Predictions of a model fitted to DFT

Calculations on amorphous C56H44 at 1.716 g/cm³ with ML-r2SCAN+rVV10 (remark: a learned potential made the glass) yield a Young's modulus of 94 GPa. Calculations on non-crystalline B0.43Hf0.29Zr0.28O1.785 with ML-r2SCAN+rVV10 (remark: a learned potential made the glass) yield a Young's modulus of 103 GPa. Calculations on amorphous Al oxynitride with 35% N with ML-r2SCAN+rVV10 (remark: a learned potential made the glass) yield a Young's modulus of 190 GPa. Calculations on amorphous Mo35Fe40Zr22Ta3 with ML-DFT-r2SCAN (remark: a learned potential made the glass; the modulus is about 15% above a fully relaxed glass's) yield a Young's modulus of 114 GPa. Calculations on non-crystalline Ge0.13As0.05Sb0.49Se0.33 with ML-r2SCAN+rVV10 (remark: a learned potential made the glass) yield a Young's modulus of 28 GPa. With ML-DFT-r2SCAN, we obtain for amorphous Co69Ga23Hf4Ni4 (remark: a learned potential made the glass; the modulus is about 15% above a fully relaxed glass's) a Young's modulus of 138 GPa. With ML-r2SCAN+rVV10, we obtain for non-crystalline Sn0.71Zn0.18Ti0.11O1.82 (remark: a learned potential made the glass) a Young's modulus of 124 GPa. Calculations on non-crystalline Si0.53B0.47 (density 2.165 g/cm³) with ML-r2SCAN+rVV10 (remark: a learned potential made the glass) yield a Young's modulus of 133 GPa. Calculations on amorphous Sn71Hf12Zr12La5 oxynitride with 18% N with ML-r2SCAN+rVV10 (remark: a learned potential made the glass) yield a Young's modulus of 121 GPa. With ML-r2SCAN+rVV10, we obtain for amorphous Nb96N4 oxide (remark: a learned potential made the glass) a Young's modulus of 64 GPa. Calculations on amorphous Ag28Te72 with ML-r2SCAN+rVV10 (remark: a learned potential made the glass) yield a Young's modulus of 31 GPa. Calculations on non-crystalline Si-C (20 at.% C, balance Si, density 2.383 g/cm³) with ML-r2SCAN+rVV10 (remark: a learned potential made the glass) yield a Young's modulus of 138 GPa. With ML-r2SCAN+rVV10, we obtain for non-crystalline In0.45Zn0.39Ga0.16O1.31 (remark: a learned potential made the glass) a Young's modulus of 103 GPa. With ML-r2SCAN+rVV10, we obtain for non-crystalline Bi0.84Zn0.16O1.42 (remark: a learned potential made the glass) a Young's modulus of 43 GPa. With ML-r2SCAN+rVV10, we obtain for amorphous Hf55Zr26Pb19 oxide (remark: a learned potential made the glass) a Young's modulus of 108 GPa. Calculations on amorphous Si62P30Al8 oxynitride with 90% N with ML-r2SCAN+rVV10 (remark: a learned potential made the glass) yield a Young's modulus of 226 GPa.